Estimated by a model fitted to DFT

Crystal; System; Functional; Remark; Ε(-4/-5) referenced to the valence band edge [eV]
ferroelectric orthorhombic HfO2; W occupying one Hf site and a single Cu interstitial on neighbouring sites; estimated HSE06; shallow levels aren't counted; 5.55